Estimated by a model fitted to DFT

Li_Al-Li_Al in α-aluminium oxide [R-3c, rhombohedral] was studied in ML-estimated HSE, where its complex binding energy for Li_Al^0 + Li_Al^0 ⇌ (Li_Al-Li_Al)^0 (positive means attraction) equals 1.42 eV.
Al_Zr-Y_Zr in zircon (ZrSiO4) was studied in surrogate HSE (remark: shallow levels aren't counted), where its trap level E_t − E_v (+/0) equals 0.3 eV.
Al_Hf-Na_i in monoclinic hafnium dioxide was studied in ML-estimated HSE, where its complex binding energy for Al_Hf^0 + Na_i^+ ⇌ (Al_Hf-Na_i)^+ (positive means attraction) equals 0.84 eV.
Within ML-HSE, a complex of a Li interstitial and a vanadium interstitial in GaN (gallium mononitride) is found to have a complex binding energy for Li_i^+ + vanadium_i^2+ ⇌ (Li_i-vanadium_i)^3+ (positive means attraction) of -0.66 eV.
Within estimated HSE, Ge on Mo's site next to Ge on Mo's site in 2H-MoS2 [P63/mmc] is found to have a complex binding energy for neutral pair from neutral constituents (positive means attraction) of 0.01 eV.
Within surrogate HSE, Al_Ge-Ni_i in Ge (germanium) (remark: shallow levels aren't counted) is found to have a trap level E_t − E_v (0/-) of 0.29 eV.
Within estimated HSE, Cl_C-Fe_i in zincblende carborundum is found to have a complex binding energy for Cl_C^+ + Fe_i^0 ⇌ (Cl_C-Fe_i)^+ (positive means attraction) of 0.73 eV.
Within surrogate HSE, S_O-Y_Ga in beta-gallia (remark: shallow levels aren't counted) is found to have a trap level E_t − E_v (2+/0) of 1.71 eV.